Estimates from a network trained on simulations for known or invented materials:

We ran ML-r²SCAN on Ac8Te4H8Se3S [P-1, No. 2] and found that its predicted bandgap energy is 2.34 eV.